film of Pm-3n Nb3Ge(100) on Fm-3m BaO(100) by ML-r2SCAN+rVV10 with HSE06 band edges (remark: this method failed a lab check) => Schottky barrier height for holes 3.0 eV